Estimates for ideal, clean interfaces

According to ML-r2SCAN+rVV10, Ni(111)/Ti-terminated Ti2GaC(0001) (remark: this method has passed no lab check, and failed one on pairs that react) has a work of separation of 5.37 J/m².
According to ML-r2SCAN+rVV10, Ni(001) on Ti-ended Ti3AlC2(0001) (312 MAX structure) (remark: this method has passed no lab check, and failed one on pairs that react) has a work of separation of 5.29 J/m².
At the ML-r2SCAN+rVV10 level, KAgO(101) on MgNb2O6(100) shows a work of separation of 1.27 J/m².
At the ML-r2SCAN+rVV10 level, Bi2TeO6(110) on ZnCN2(100) shows a work of separation of 1.14 J/m².
At the ML-r2SCAN+rVV10 level, Ce(001)/KBr(110) (remark: this method failed a lab check: a work of adhesion's change between two substrates) shows a work of separation of 0.46 J/m².
According to ML-r2SCAN+rVV10, Ni3C(11-23) on hexagonal Co(0001) has a work of separation of 4.38 J/m².
According to ML-r2SCAN+rVV10, Ti6O(0001) on cubic BN(100) (remark: this method failed a lab check: work of separation) has a work of separation of 5.38 J/m².
According to ML-r2SCAN+rVV10, VB2(10-12) on BaAg5(0001) has a work of separation of 2.31 J/m².
According to ML-r2SCAN+rVV10, MgAu(110) on Ba2ZrO4(001) (remark: this method failed a lab check: work of separation) has a work of separation of 0.78 J/m².
According to ML-r2SCAN+rVV10, TiB2(10-11) on Ba2CaWO6(112) (remark: this method failed a lab check: work of separation) has a work of separation of 1.95 J/m².
According to ML-r2SCAN+rVV10, Fm-3m Ni(110) on P4/nmm BiOI(001) (remark: this method failed a lab check: work of separation) has a work of separation of 0.9 J/m².
According to ML-r2SCAN+rVV10, IrO2(100) on ScPdSb(110) (remark: this method failed a lab check: work of separation) has a work of separation of 3.28 J/m².
At the ML-r2SCAN+rVV10 level, Ag3Sn(001) on BeSiN2(100) (remark: this method failed a lab check: work of separation) shows a work of separation of 1.72 J/m².
According to ML-r2SCAN+rVV10, BeO(10-10) on SnS(100) has a work of separation of 0.5 J/m².
At the ML-r2SCAN+rVV10 level, SrGa4(112) on ScSe(100) shows a work of separation of 0.92 J/m².
At the ML-r2SCAN+rVV10 level, NbP(001) on ThGe(100) shows a work of separation of 2.92 J/m².
According to ML-r2SCAN+rVV10, Fe(100) on NbAs(103) has a work of separation of 3.26 J/m².
According to ML-r2SCAN+rVV10, Immm V3B4(112) on P63mc BeO(10-10) (remark: this method failed a lab check: work of separation) has a work of separation of 1.3 J/m².
According to ML-r2SCAN+rVV10, V2Se9(110) on AlAs(110) has a work of separation of 0.52 J/m².
At the ML-r2SCAN+rVV10 level, Ba3Nb2O8(0001) on tetragonal HfO2(101) shows a work of separation of 0.61 J/m².
At the ML-r2SCAN+rVV10 level, AuSn(10-10) on NbB2(10-11) shows a work of separation of 1.5 J/m².
At the ML-r2SCAN+rVV10 level, ZrW2(100) on NbAs(001) shows a work of separation of 4.54 J/m².
At the ML-r2SCAN+rVV10 level, Cu3Au(111)/Li2CO3(001) (remark: this method failed a lab check: a work of adhesion's change between two substrates) shows a work of separation of 0.52 J/m².
According to ML-r2SCAN+rVV10, R-3c Zr3O(0001) on R-3m Bi4Se3(0001) has a work of separation of 2.94 J/m².